- CaSr2BN3 (space group P4/mmm), hydrogen interstitial defect (H_i): ML-DFT-HSE06 (remark: further charges may be stable) transition level above valence band (+1/0) 1.6 eV
- Mg3YSb5Se6S6 (space group Cm), selenium-site oxygen (O_Se): ML-DFT-HSE06 (remark: further charges may be stable) transition level above valence band (+1/0) 0.0 eV
- CuLa3SiSe7 (space group P6_3), lanthanum-site zirconium (Zr_La): ML-DD-RSH-CAM (remark: further charges may be stable) transition level above valence band (+1/0) 1.9 eV
- AlKO2 (space group Pna2_1), aluminum-site silicon (Si_Al): ML-r²SCAN with HSE06 band edges (remark: further charges may be stable) transition level above valence band (+1/0) 5.4 eV
- Zn3Sb2As4 (space group P4_32_12), zinc self-interstitial (Zn_i): ML-DFT-HSE06 (remark: further charges may be stable) transition level above valence band (+1/0) 0.9 eV
- AlPO4 (space group P3_121), oxygen-site nitrogen (N_O): ML-r²SCAN with HSE06 band edges (remark: further charges may be stable) transition level above valence band (+1/0) 1.4 eV
- dolomite-type MgSnB2O6, oxygen-site fluorine (F_O): ML-r²SCAN with HSE06 band edges (remark: further charges may be stable) transition level above valence band (+1/0) 4.6 eV
- SbAsTe3 (space group R3m), tellurium-site iodine (I_Te): ML-r²SCAN with HSE06 band edges (remark: further charges may be stable) transition level above valence band (+1/0) 0.5 eV
- Li4Ta3NbO12 (space group R3), interstitial H: ML-DFT-HSE06 (remark: further charges may be stable) transition level above valence band (+1/0) 4.4 eV
- AgCaP (space group P6_3/mmc), vacant phosphorus site (Va_P): ML-DD-RSH-CAM (remark: further charges may be stable) transition level above valence band (+1/0) 0.4 eV
- BaF2 (space group Fm-3m), barium-site yttrium (Y_Ba): ML-r²SCAN with HSE06 band edges (remark: further charges may be stable) transition level above valence band (+1/0) 8.1 eV
- MoSrO4 (space group P2_1/c), vacant oxygen site (Va_O): ML-r²SCAN with HSE06 band edges (remark: further charges may be stable) transition level above valence band (+1/0) 4.2 eV
- In31GdO48 (space group P2), indium-site magnesium (Mg_In): ML-r²SCAN with HSE06 band edges (remark: further charges may be stable) transition level above valence band (+1/0) 0.4 eV
- CaBa2B2As4 (space group C2/m), vacant arsenic site (Va_As): ML-DD-RSH-CAM (remark: further charges may be stable) transition level above valence band (+1/0) 1.1 eV
- Bi14O16(SeO4)5 (space group C2), interstitial O: ML-r²SCAN with HSE06 band edges (remark: further charges may be stable) transition level above valence band (+1/0) 1.0 eV
- LaP2O9I (space group Pbcm), hydrogen interstitial defect (H_i): ML-r²SCAN with HSE06 band edges (remark: further charges may be stable) transition level above valence band (+1/0) 2.9 eV
- WSb6O12 (space group R-3), antimony-site selenium (Se_Sb): ML-r²SCAN with HSE06 band edges (remark: further charges may be stable) transition level above valence band (+1/0) 2.3 eV
- MgK2Ge (space group Cmcm), aluminum interstitial defect (Al_i): ML-DFT-HSE06 (remark: further charges may be stable) transition level above valence band (+1/0) 0.5 eV
- MgCu2GeTe4 (space group I-42m), copper-site zinc (Zn_Cu): ML-DFT-HSE06 (remark: further charges may be stable) transition level above valence band (+1/0) 0.9 eV
- AgNa2PS4 (space group P4/n), sulfur-on-sodium antisite (S_Na): ML-r²SCAN+rVV10 with HSE06 band edges (remark: further charges may be stable) transition level above valence band (+1/0) 0.7 eV
- GaAg2BS4 (space group I-4), silver-site strontium (Sr_Ag): ML-DFT-HSE06 (remark: further charges may be stable) transition level above valence band (+1/0) 2.8 eV
- Al2C3N6 (space group R-3c), vacant nitrogen site (Va_N): ML-DFT-HSE06 (remark: further charges may be stable) transition level above valence band (+1/0) 3.6 eV
- NdAs2PS7 (space group P21), interstitial S: ML-r²SCAN+rVV10 with HSE06 band edges (remark: further charges may be stable; 4f levels left out) transition level above valence band (+1/0) 0.6 eV
- HgMgSe2 (space group P-4m2), selenium-on-mercury antisite (Se_Hg): ML-DFT-HSE06 (remark: further charges may be stable) transition level above valence band (+1/0) 0.5 eV